Machine-learning estimates, not calculations

compound & symmetry & system & functional & result \\
\hline
crystalline InGaZnO4, with Ga and Zn ordered in rows & - & complex of beryllium in place of one indium atom and a sulfur atom occupying an oxygen site & surrogate HSE06 & binding energy (positive if they attract) (Fermi level at mid-gap) 1.05 eV \\
zinc-blende GaAs & - & Cu substituting for Ga next to F in place of one As atom & ML-HSE06 & fixed-charge binding energy (q = -2) 0.82 eV \\
germanium & - & Zn on the Ge sublattice paired with an interstitial O atom at nearest-neighbour distance & ML-estimated HSE06 & energy lowering upon pairing, Zn_Ge(-2) + O_i(0) → Zn_Ge–O_i(-2) 0.03 eV \\
monoclinic HfO2 & - & P on O's site next to Si on Hf's site & surrogate HSE06 & binding energy in the neutral charge state 1.89 eV \\
3C-SiC & F-43m & S_C-H_i complex & ML-predicted HSE06 & binding energy (positive if they attract) (between neutral defects) 2.41 eV \\
rock-salt MgO & - & Zr on Mg's site next to a vacancy of O & ML-HSE06 & charge-neutral pair binding energy 0.9 eV \\
tetragonal SrTiO3 & - & As on O's site next to F on O's site & ML-predicted HSE06 & binding energy of the pair in charge state +2 0.09 eV \\
silicon & - & F on Si's site next to Se on Si's site & ML-predicted HSE06 & binding energy (positive if they attract) (F_Si(0) + Se_Si(+1) → F_Si–Se_Si(+1)) 2.7 eV \\
HfZrO4 & Pc & nearest-neighbour configuration of Lu on the Hf sublattice and a single Zn atom replacing Zr, an ordered alloy & estimated HSE06 & binding energy (positive if they attract) (Lu_Hf(-1) + Zn_Zr(-2) → Lu_Hf–Zn_Zr(-3)) -0.18 eV \\
beta-Ga2O3 & C2/m & vacancy of Ga next to interstitial Be & ML-predicted HSE06 & binding energy at E_F = mid-gap 4.25 eV \\
diamond & - & nearest-neighbor pair of an O interstitial and an extra, interstitial K atom & estimated HSE06 & pair binding energy at total charge +1 0.98 eV \\
monoclinic ZrO2 & P21/c & Zr at an O site next to a Na interstitial & ML-estimated HSE06 & E_B (neutral) 1.12 eV \\
α-Al2O3 & - & Ti occupying one Al site and interstitial Cu on neighbouring sites & estimated HSE06 & complex binding energy, Ti_Al(-1) + Cu_i(+1) → Ti_Al–Cu_i(0) 1.32 eV \\
tungstenite (WS2) & P63/mmc & complex of a Fe atom at an interstitial site and a Fe interstitial & estimated HSE06 & binding energy (positive if they attract) (Fermi level at the conduction band's bottom) 0.28 eV \\
β-Si3N4 & P63/m & Na atom occupying a Si site next to a Ti_Si substitution & ML-estimated HSE06 & pair binding energy (Na_Si(-2) + Ti_Si(0) → Na_Si–Ti_Si(-2)) 0.43 eV \\
wurtzite ZnO & P63mc & complex of gallium replacing an oxygen atom and niobium replacing a zinc atom & estimated HSE06 & binding energy (positive if they attract) (between neutral defects) 2.97 eV \\